Surrogate-model predictions

Within estimated r2SCAN+rVV10, Pt3Sn(111) in contact with Si-terminated V3Si(111) (A15 structure) (remark: this method has passed no lab check, and failed one on pairs that react) is found to have a separation work of 3.7 J/m2. Cu2HgSiTe4(001) on LiH(100) was studied in estimated r2SCAN+rVV10, where its ideal work of separation (W_sep) equals 0.5 J/m2. Within estimated r2SCAN+rVV10, Al(111) in contact with Si2N2O(010) (sinoite structure) (remark: this method failed its lab check) is found to have a separation work of 1.9 J/m2. Fm-3m DyH2(111) on P63/mmc GaSe(0001) was studied in estimated r2SCAN+rVV10 (remark: this method failed a lab check: work of separation), where its ideal work of separation (W_sep) equals 0.8 J/m2.